Output of a DFT surrogate for possibly hypothetical materials

[ML-HSE] Bi3C(PO4)6 in P1: estimated band gap = 0.54 eV
[ML-r2SCAN with HSE06 band edges] SrZnSi2Ge2O10 in P-1, O vacancy, in the growth that favours it most (remark: further charges may be stable): formation energy with Fermi level in mid gap = 1.32 eV